# Properties predicted by machine learning for materials that may not exist

| formula | functional | remark | electron barrier from the first layer into the second [eV] |
|---|---|---|---|
| Ca0.5Pb0.5Zr0.25Ti0.75O3/potassium tantalate heterostructure on La0.5Y0.5ScO3(001) | an ML model of a dielectric-dependent hybrid with spin–orbit coupling | this method failed a lab check | 0.06 |